Compound & Space group & Functional & Cohesive energy [eV/atom] \\
\hline
rhombohedral Gd4SiS3 & R-3m & ML-DFT (r2SCAN) & 5.56 \\